Machine-learning estimates, not calculations

1. Fd-3m YNi2(100) on Pm-3m LuPd(110): surrogate r²SCAN+rVV10 work of separation 2.91 J/m²
2. film of V3B4(110) on hexagonal YSi2(11-20): surrogate r²SCAN+rVV10 work of separation 2.5 J/m²
3. film of Nb4O5(101) on AgCd2GaS4(010): surrogate r²SCAN+rVV10 (remark: this method failed a lab check: work of separation) work of separation 1.53 J/m²
4. film of Ta3Al2C(100) on TiRu(100): surrogate r²SCAN+rVV10 work of separation 5.73 J/m²
5. P212121 Ag2SiO3(001) on R-3c ZnCO3(10-14): surrogate r²SCAN+rVV10 work of separation 0.76 J/m²
6. film of hexagonal Co(0001) on Ni3Se2(10-11): surrogate r²SCAN+rVV10 work of separation 2.22 J/m²
7. film of CdAs2(100) on InBO3(10-14): surrogate r²SCAN+rVV10 work of separation 0.81 J/m²
8. film of CdCl2(0001) on Li2O(111): surrogate r²SCAN+rVV10 work of separation 0.22 J/m²